# Machine-learning estimates for materials that may not exist (not simulated directly)

Ga4Ag3ScSr2 [P-4m2, No. 115] | ML-r2SCAN | formation enthalpy -0.36 eV/atom
HgInAlTeS3 [P1, No. 1] | ML-HSE06+D3 | formation enthalpy -0.66 eV/atom
RhCoInLa [Amm2, No. 38] | ML-r2SCAN | incompressibility 87 GPa
4H-SiC/La0.6Si0.4O1.7 interface | ML-r²SCAN with hybrid band edges (remark: a learned potential made the glass; this method failed a lab check) | electron injection barrier 1.53 eV
PrHg (100) deposited on ZrS2 (0001) | ML-r²SCAN+rVV10 (remark: this method failed a lab check) | ideal work of separation 2.24 J m-2
Sr2Au2Bi [Immm], (112) surface | ML-r2SCAN | vacuum work function 3.15 eV
ML WS2/VTe2 interface | ML-r²SCAN+rVV10 | unrelaxed W_sep 0.29 J m-2
BO_x-inserted amorphous SiO2/HfO2 at a cation dose of 3.6×10¹⁴ cm⁻² | ML-r2SCAN (remark: a learned potential made the glass; this method failed a lab check; the HfO2 is largely crystalline) | Vth change -0.140 V
BeRbF3 [Pm-3m, No. 221] | ML-HSE06 | electronic part of the relative permittivity (ε_el) 1.98
In7CdRb7Se15 [P-1, No. 2] | ML-HSE06 | predicted VBM–CBM gap 2.47 eV
R-3 MgPSe3(0001) on P63mc CdSe(11-20) | ML-r²SCAN+rVV10 with HSE06 band edges | valence band offset (film relative to the substrate) -0.59 eV
glassy Te-As (21 at.% As, balance Te) | ML-r²SCAN+D3 (remark: a learned potential made the glass) | energy of formation 0.12 eV/atom
CeScNa2Se4 [P2/m, No. 10] | ML-r²SCAN+rVV10 | m_e* 0.85 mₑ
CrAl3O6 [R3, No. 146] | ML-r2SCAN | hole eff. mass 7.8 mₑ
P [Cmce, No. 64], single germanium impurity atom | ML-r²SCAN+rVV10 | enthalpy of solution from the pure element 0.67 eV
glassy Se-Te-Ge (18 at.% Te and 8 at.% Ge, balance Se) | an ML model of a learned potential | volumetric mass density 4.44 g cm⁻³
Al5CaSr3F23 [P2_1, No. 4], temp. 300 K | ML-r2SCAN | lattice thermal conductivity κ_pure of isotopically pure material 1.26 W/(m·K)
glassy SiAlTaON (20.5 at.% Si, 16.6 at.% Al, 2.4 at.% Ta, 38.2 at.% O and 22.4 at.% N) | an ML model of a learned potential | volumetric mass density 3.21 g cm⁻³
YNd2P3 [Pnma, No. 62] | ML-HSE06 (remark: 4f levels left out) | predicted VBM–CBM gap 0.00 eV
Rh3TlCs2F12 [Amm2, No. 38], temp. 300 K | ML-r2SCAN | lattice thermal conductivity κ_pure of isotopically pure material 0.79 W/(m·K)
Ba12InSnAu4 [Pnnm] | ML-r2SCAN | formation enthalpy -0.55 eV/atom
Ba3NaCo2Si20Rh4 [P31m, No. 157] | ML-r2SCAN | formation enthalpy -0.37 eV/atom
Mg5Zn3O8 [I4/mmm] | ML-r2SCAN | predicted VBM–CBM gap 2.89 eV
amorphous Nb77Si15Ti8 oxide | ML-r²SCAN+rVV10 (remark: a learned potential made the glass) | volumetric mass density 3.86 g cm⁻³
ordered MnCo2In0.25Ga0.75 [Pm-3m, No. 221] | ML-r2SCAN | ħω_p 3.24 eV
glassy aluminum germanium boron oxide (Ge/(Al+Ge+B) = 0.39, B/(Al+Ge+B) = 0.18) | ML-r²SCAN+rVV10 (remark: a learned potential made the glass) | modulus of elasticity 84 GPa
SrCaMn2Ge2 [P-3m1] | ML-r2SCAN | shear modulus 37.8 GPa
glassy Se-Ge-Si-Te (30 at.% Ge, 15 at.% Si and 15 at.% Te, balance Se) | ML-r²SCAN+rVV10 (remark: a learned potential made the glass) | modulus of elasticity 23.0 GPa
ZnCu2Zr [P6_3/mmc, No. 194] | ML-r2SCAN | ρ(300 K) 36.1 μΩ·cm
Dy contact to AlN (000-1) | ML-r2SCAN | specific interfacial energy 0.23 J m-2
Nd3SbO7 [C222_1, No. 20], (011) surface plane | ML-r2SCAN (remark: 4f levels left out) | ionization potential 5.99 eV
Au(001) on Mo-ended Mo3Si(110) (A15 structure) | ML-r²SCAN+rVV10 (remark: this method failed a lab check) | ideal work of separation 3.55 J m-2